ML estimates for materials that may not exist (not simulated directly).

Cs2NaBiO3 (Pnma) | ML-r2SCAN+rVV10 | directionally averaged lattice thermal conductivity κ$_l$ at 300 K for a monoisotopic composition (Peierls–Boltzmann equation, r2SCAN): 0.9 W m⁻¹ K⁻¹